Machine-learning estimates, not calculations

{"formula": "cubic VIr₃(100) on cubic HfW₂(100)", "xc": "estimated r2SCAN+rVV10", "work per unit area to separate the interface into two free surfaces [J/m²]": 6.18}
{"formula": "orthorhombic ZnCl₂(010) on tetragonal BiOBr(001)", "xc": "estimated r2SCAN+rVV10", "work per unit area to separate the interface into two free surfaces [J/m²]": 0.19}
{"formula": "cubic NaBr(110) on rhombohedral CuGaO₂(011̄2)", "xc": "estimated r2SCAN+rVV10", "work per unit area to separate the interface into two free surfaces [J/m²]": 0.38}
{"formula": "orthorhombic Ti₃B₄(001) on orthorhombic Co₂Si(101)", "xc": "estimated r2SCAN+rVV10", "work per unit area to separate the interface into two free surfaces [J/m²]": 4.65}
{"formula": "Y(0001) on Si2N2O(110) (sinoite structure)", "xc": "estimated r2SCAN+rVV10", "remark": "this method failed its lab check", "reversible work per unit area to separate the interface into two free surfaces [J/m²]": 2.77}
{"formula": "Pm-3n Nb3Sn(111) on Fm-3m LuS(100)", "xc": "estimated r2SCAN+rVV10", "work per unit area to separate the interface into two free surfaces [J/m²]": 2.17}
{"formula": "I-4 ZnIn2Se4(100) on Cmc21 HfGeTe4(010)", "xc": "estimated r2SCAN+rVV10", "work per unit area to separate the interface into two free surfaces [J/m²]": 0.17}
{"formula": "cubic Na(110) on cubic ZnSe(100)", "xc": "estimated r2SCAN+rVV10", "remark": "this method failed a lab check: work of separation", "work per unit area to separate the interface into two free surfaces [J/m²]": 0.79}